Approximate values: calculated results with some random noise added.

The approximate r²SCAN functional places the binding energy (positive if they attract) (O_C(+1) + O_C(+1) → O_C–O_C(+2)) for a substitutional O impurity paired with a substitutional O impurity in cubic C (Fd-3m, no. 227) at about 4.4 eV.
Turning to N on B's site next to N on B's site in h-BN (P63/mmc) (remark: the host may rearrange around N_B–N_B(-1); the host may rearrange around N_B(-1)), the approximate r²SCAN binding energy (positive if they attract) (N_B(-1) + N_B(0) → N_B–N_B(-1)) amounts to about 0.49 eV.
Our approximate HSE estimate of the transition level above valence band (+3/+1) for W replacing In paired with a H interstitial defect in c-In2O3 (remark: at or just beyond a band edge in HSE06) is 3.21 eV.
System: monolayer MgPSe3 stacked on monolayer SiH; functional: approximate r2SCAN+rVV10 with HSE06 band edges; electron barrier from the lower sheet into the upper: -0.5 eV.
The approximate PBE0 data give the binding energy (positive if they attract) (Al_Zr(-1) + La_Hf(-1) → Al_Zr–La_Hf(-2)) for Al replacing Zr paired with La replacing Hf in monoclinic ordered Hf0.5Zr0.5O2 (Pc, no. 7, ordered alloy) as about 0.28 eV.
Note on Zr replacing Si paired with a H interstitial defect in alpha-quartz SiO2 (P3_221, no. 154): binding energy (positive if they attract) (Fermi level at mid-gap) with approximate HSE is 0.32 eV.
Here the shift of the electron barrier for Al for Ge in plane 5 (site 3, with 1 Ge and 3 Si as neighbours) at a contact of amorphous Ti0.50(Si,Ge)0.50 on Si0.5Ge0.5, sample 13 is given by approximate HSE06 with spin–orbit coupling as 0.78 eV.
The approximate HSE data give the migration barrier (in all three dimensions) for interstitial As (As_i) diffusion in rhombohedral LiTaO3 (R3c, no. 161, triply positive) as about 3.1 eV.
Within the approximate r²SCAN approximation, the lowest energy found relative to the nearest pair (charge +1, 4.01 Å apart) for P on Ge's site next to Sn on Ge's site in diamond-cubic Ge (Fd-3m) takes the value 0.1 eV.
At the approximate PBE0 level, the transition level above valence band (0/-1) for an indium–oxygen divacancy in monoclinic Ga1 In1 O4 Zn1 (P2/m, no. 10, ordered alloy) is about 1.6 eV.
